# Neural-network predictions for real and hypothetical materials (not first-principles results)

[ML-r2SCAN] glassy silicon scandium aluminum oxide (Sc/(Si+Sc+Al) = 0.34, Al/(Si+Sc+Al) = 0.22) (remark: a learned potential made the glass): ΔE_form = -3.21 eV atom⁻¹
[ML-PBEsol] TmThSn4Rh6 (space group P6_3/mmc), (10-11) surface plane: work function φ = 4.06 eV